These calculated values have been blurred a little, so none is exact

## monoclinic ZrO2 (P21/c, No. 14), Cl_O-Ta_Zr
approximate DFT-HSE06 results
pairing energy (Cl_O^{-} + Ta_Zr^{0} + e⁻ -> (Cl_O–Ta_Zr)^{2-}, positive if bound): 1.09 eV

## tetragonal SrTiO3 (I4/mcm), F on O's site next to Na on Sr's site
approximate DFT-HSE06 results
remark: sensitive to the host's soft mode; the perfect host can distort, which the reference lacks
pairing energy (F_O^{+} + Na_Sr^{-} -> (F_O–Na_Sr)^{0}, positive if bound): 0.23 eV

## Si, Zn_Si-Cr_i
approximate DFT-HSE06 results
pairing energy (Zn_Si^{0} + Cr_i^{+} -> (Zn_Si–Cr_i)^{+}, positive if bound): 1.69 eV

## 4H-SiC (P63mc), F on C's site next to interstitial F
approximate DFT-HSE06 results
pairing energy (F_C^{3+} + F_i^{-} -> (F_C–F_i)^{2+}, positive if bound): 5.07 eV

## monoclinic Ga2O3, C_O-V_O
approximate DFT-HSE06 results
pairing energy (Fermi level in the middle of the gap, positive if bound): -0.6 eV

## zinc-blende SiGe (F-43m), As on Si's site next to a vacancy of Si, an ordered alloy
approximate DFT-HSE06 results
remark: As_Si–v_Si(0) can rearrange into a lower defect
pairing energy (As_Si^{+} + V_Si^{-} -> (As_Si–V_Si)^{0}, positive if bound): 0.08 eV

## 2H-WS2, Mo_W-V_W
approximate DFT-HSE06 results
pairing energy (Fermi level at the valence band maximum, positive if bound): 0.21 eV

## tetragonal SnO, V_O-H_i
approximate DFT-HSE06 results
remark: the atom fills the vacancy
pairing energy (neutral defects, positive if bound): 1.7 eV

## GaN, Ca_Ga-Si_Ga
approximate DFT-HSE06 results
pairing energy (Ca_Ga^{0} + Si_Ga^{+} -> (Ca_Ga–Si_Ga)^{+}, positive if bound): -0.24 eV

## A-La2O3, Y_La-V_O
approximate DFT-HSE06 results
pairing energy (neutral defects, positive if bound): -0.05 eV

## alpha-quartz GeO2 (P3121), F on O's site next to Hf on Ge's site
approximate DFT-HSE06 results
pairing energy (Fermi level at the host's own trapped hole's level, positive if bound): 0.12 eV

## AlN, Be_Al-Zr_Al
approximate DFT-HSE06 results
pairing energy (Be_Al^{-} + Zr_Al^{0} -> (Be_Al–Zr_Al)^{-}, positive if bound): 0.48 eV